compound	symmetry	functional	E_surf [J/m^2]
LaYCu2Si2(0001) surface	P-3m1	ML-PBEsol	1.54